Formula & Symmetry & System & Theory & C_v-weighted anharmonic phonon linewidth as % of frequency \\
\hline
GdZnSbO & P4/nmm & at 300 K & ML-r2SCAN meta-GGA & 3.37 \\
nickel hafnium fluoride NiHfF6 & #148 & T = 300 K & ML-r2SCAN+U & 3.22 \\
MgSi2Se5 & #122 & T = 300 K & ML-r2SCAN+rVV10 & 1.18 \\
scandium molybdenum oxide Sc6MoO12 & #148 & T = 300 K & ML-r2SCAN meta-GGA & 3.48 \\
Ca3Te2Se & #164 & T = 300 K & ML-r2SCAN+rVV10 & 1.12 \\
mercury magnesium tin telluride Hg2MgSnTe4 & #82 & T = 300 K & ML-r2SCAN+rVV10 & 6.13 \\
SrMg15C8 & F-43m & at 300 K & ML-r2SCAN meta-GGA & 2.33 \\
BaN2In2O7 & #136 & T = 300 K & ML-r2SCAN meta-GGA & 6.94 \\